Estimated by a model fitted to DFT

formula  symmetry  case  functional  neutral-state association energy [eV]
4H-SiC  P63mc  Nb_C substitution paired with O substituting for C  ML-predicted HSE06  1.52